# A fitted model's guesses for real and hypothetical materials

[ML-DFT-r2SCAN] Na2BaP4O12 (space group P4/nbm, #125): electron-polaron binding energy Eb = 175 meV
[ML-DFT-r2SCAN] Hf3Cu2HgAs4P2O24 (space group P-1, #2): electron-polaron binding energy Eb = 282 meV